{"formula": "orthorhombic Ba2TbErNbB3O12", "sg": "C222", "xc": "ML-r²SCAN, quasi-harmonic to first order", "mean linear thermal expansion at 300 K by r2SCAN [10⁻⁶/K]": 6.9}
{"formula": "tetragonal In2BiS(110) surface", "sg": "P4/mmm", "xc": "ML-RPBE", "adsorption energy of H by RPBE [eV]": 0.30}
{"formula": "tetragonal U2Tl3H7Br8", "sg": "I-42m", "xc": "ML-r²SCAN, averaged at 300 K, over all directions", "mean hole mass [mₑ]": 34}
{"formula": "monoclinic Mg3PtBi(113) surface", "sg": "P2_1/m", "xc": "ML-DFT-r2SCAN", "adsorption energy of H2O by r2SCAN [eV]": -0.81}
{"formula": "I4_1/a BaMoO4(112)/R-3c GaBO3(10-11)", "xc": "ML-r²SCAN+rVV10", "remark": "this method failed a lab check", "work of separation [J/m²]": 1.05}
{"formula": "monoclinic HgV2TeO8(011) surface", "sg": "P2_1/c", "xc": "ML-DFT-r2SCAN", "surface energy [J/m²]": 0.30}
{"formula": "tetragonal V7Sn2Mo7W48", "sg": "P4_2/nmc", "xc": "ML-DFT-r2SCAN", "predicted band gap [eV]": 0.00}
{"formula": "LaRu3Ge2", "sg": "P6/mmm", "case": "neutral Ru vacancy, Ru-rich", "xc": "ML-DFT-r2SCAN", "formation energy [eV]": 0.64}
{"formula": "a-Si0.95Sc0.05O1.03N0.63", "xc": "an ML model of a learned potential", "density [g/cm³]": 2.65}
{"formula": "a-ZnO-MgO-SrO (29 mol% MgO and 6 mol% SrO, balance ZnO)", "xc": "ML-r²SCAN+rVV10", "remark": "a learned potential made the glass", "Young's modulus [GPa]": 91}
{"formula": "interface of La0.5Bi0.5Al0.75Sc0.25O3 with SrxPb1−xHfO3 (x = 0.5) (substrate: SrTiO3(001))", "xc": "an ML model of a dielectric-dependent hybrid + spin-orbit coupling", "remark": "this method failed a lab check", "electron barrier from the first layer into the second [eV]": 0.27}
{"formula": "orthorhombic NiZnMnO4", "sg": "Imma", "xc": "ML-r²SCAN+U", "remark": "without LO-TO splitting", "highest zone-center phonon frequency [cm⁻¹]": 686}